Machine-learning estimates, not calculations

compound & theory & remark & ideal work of separation [J/m^2] \\
\hline
ScGe$_{2}$(021) on top of Nb$_{5}$B$_{6}$(010) & ML-predicted r2SCAN+rVV10 & - & 3.89 \\
SrHfO$_{3}$(001) on top of CaZrO$_{3}$(100) & ML-predicted r2SCAN+rVV10 & - & 3.22 \\
Mg(0001) deposited on diamond-type C(001) & ML-predicted r2SCAN+rVV10 & this method failed its lab check & 2.37 \\
Pd$_{13}$Te$_{3}$(100) on top of TiO$_{2}$(100) (P4$_{2}$/mnm) & ML-predicted r2SCAN+rVV10 & this method failed a lab check: work of separation & 0.92 \\
LaZn$_{5}$(11$\bar{2}$1) on top of Mo$_{2}$C(010) & ML-predicted r2SCAN+rVV10 & - & 3.49 \\
Fm-3m VH2(111) on I4/mmm Ba2HfS4(001) & ML-predicted r2SCAN+rVV10 & this method failed a lab check: work of separation & 0.58 \\
Nb$_{3}$Ge(111) on top of MoGe$_{2}$(001) & ML-predicted r2SCAN+rVV10 & - & 4.26 \\
Cmme Pb2OClF(010) on Fm-3m CaS(100) & ML-predicted r2SCAN+rVV10 & - & 0.44 \\
Ir(100) on top of SrTa$_{2}$O$_{6}$(100) & ML-predicted r2SCAN+rVV10 & this method failed a lab check: work of separation & 1.21 \\
RbSmS$_{2}$(0001) on top of Th$_{2}$N$_{2}$Te(101) & ML-predicted r2SCAN+rVV10 & - & 0.8 \\
R-3m KErS2(10-14) on R-3m TlSbTe2(01-12) & ML-predicted r2SCAN+rVV10 & - & 0.43 \\
CdZnTe$_{2}$(112) [zincblende (110)] on top of Cs$_{2}$GeF$_{6}$(110) & ML-predicted r2SCAN+rVV10 & - & 0.28 \\
YP(100) on top of LaCuOS(001) & ML-predicted r2SCAN+rVV10 & this method failed a lab check: work of separation & 1.9 \\
Pm-3n W(100) on Pm-3m HfIr3(100) & ML-predicted r2SCAN+rVV10 & - & 6.29 \\
Sn(100) deposited on B-terminated Mo$_{2}$B(001) & ML-predicted r2SCAN+rVV10 & this method has passed no lab check, and failed one on pairs that react & 1.87 \\
Hf$_{5}$Ge$_{3}$(0001) on top of GeSe(100) & ML-predicted r2SCAN+rVV10 & this method failed a lab check: work of separation & 2.33 \\